Neural-network predictions for possibly hypothetical materials (not first-principles results):

titanium disulfide in R-3m, no. 166, As on the S site (As_S); ML-HSE06 (remark: further charges may be stable); transition level ε(0/-1) measured from the VBM 0.17 eV
Fr3(TeO3)I in P3, no. 143, (01-11) face, from the bulk band edges; ML-HSE06; VBM depth below vacuum 5.21 eV
In4GaFeCo2O12 in P2/m, no. 10, at 300 kelvin; ML-r²SCAN+U; kL (no isotope scattering) 11.0 W/m·K
PdPt7Hf2Sb2 in I4/mmm; ML-r2SCAN; estimated energy band gap 0.00 eV
interface between K(110) and LiTaO3(11−20) (lithium niobate structure); ML-r²SCAN+rVV10 with HSE06 band edges; electron Schottky barrier 0.32 eV
ScMgCuAu in F-43m, no. 216; ML-r2SCAN; resistivity ρ at 300 K 14.3 micro-ohm cm
CuInO2(01-12)/TiCoSb(110) stack; ML-r²SCAN+rVV10 (remark: this method failed a lab check); ideal work of separation (W_sep) 1.95 J/m²
Lu2NiO4 in I4/mmm, no. 139; ML-r²SCAN+U (remark: without LO-TO splitting); top zone-centre optical mode 710 1/cm
Mg9Mn8N20 in I422, no. 97; ML-r2SCAN; estimated energy band gap 0.00 eV
amorphous Sb97Si3 oxide; ML-r²SCAN+rVV10 (remark: a learned potential made the glass); formation energy per atom -1.46 eV per atom
SrCuSbS3 in P21/m, no. 11; ML-r2SCAN; effective mass of a hole (m*h) 1.85 m_e
interface between Ca(001) and SnO2(100) (rutile structure); ML-r²SCAN+rVV10 with HSE06 band edges; electron Schottky barrier -0.73 eV
Tb4Pt3Zn in Pmm2, no. 25, (010) face; ML-r2SCAN; electron work function 3.33 eV
Bi in C2/m, dilute Al solute; ML-r²SCAN+rVV10; impurity solution energy relative to its pure element 0.59 eV
amorphous Lu88Y12 oxynitride with 25% N; ML-r²SCAN+rVV10 (remark: a learned potential made the glass); E-modulus 117 GPa
Rb3Si2Se4 in P21/m; ML-r2SCAN; K0 17.3 GPa
NaMnF4 in Pbcn; ML-HSE06, on the structure from r²SCAN+U; high-frequency dielectric constant ε∞ 2.20
amorphous Te-Si (9 at.% Si, balance Te); ML-r²SCAN with HSE06's shift (remark: a learned potential made the glass; this method failed a lab check); estimated optical gap E_opt from Tauc extrapolation 0.59 eV
MnPd3O8 in P2/m, no. 10, (001) face, from the bulk band edges; ML-HSE06; VBM depth below vacuum 8.35 eV
amorphous Si68B27Zn5 oxide; ML-r²SCAN+rVV10 (remark: a learned potential made the glass); density (d) 2.21 g/cm3
ZrTi5C6 in C2/m, no. 12, (131) face; an ML model of the study of adsorption in HSE06+D4 (starting from r²SCAN+rVV10's structures); HSE06+D4 adsorption energy of oxygen -0.04 eV
HfFeP6 in C2/m, no. 12; ML-r²SCAN+rVV10; bare plasma frequency ωpl 0.96 eV
In0.4375Al0.3125Ga0.25As0.4375P0.5625/In0.1875Al0.75Ga0.0625As0.8125Sb0.1875 heterostructure, coherently strained to (001)-oriented InP; ML-HSE06 with spin–orbit coupling (remark: this method failed a lab check); Ev(In0.4375Al0.3125Ga0.25As0.4375P0.5625) - Ev(In0.1875Al0.75Ga0.0625As0.8125Sb0.1875) -0.14 eV
SrPdPtAl2 in P4/nmm, no. 129, (100) face; ML-r2SCAN; surface formation energy 1.13 J/m²